Estimates, from a fitted model

# ML-estimated linear thermal expansion coefficient [10⁻⁶/K]; ML-estimated thermal conductivity k [W/(m K)]
KY(SO4)2 | 17.8 2.47
ScSn3 | 17.9 27.1
CrBiN3 | 8.8 5.8
Ca4GaB3O10 | 8.6 2.37
Cs2RbI3 | 47.2 0.79
Ba21W2Se15S10 | 13.7 0.96
Pmn21 Pr4PFO8 | 10.8 1.37
Y2ReSi2 | 9.6 3.81
B6Sb | 5.1 47.7
Fe0.85Ge0.15 | 11.7 19.9
Ni2PHO5 | 10.5 4.52
SrIrF6 | 17.8 1.59
Ni0.2Co0.8Cr2O4 | 7.8 7.1
Cu2CoPtO4 | 7.9 7.3
SiS | 8.5 10.3
Yb2Re2O7 | 7.1 3.94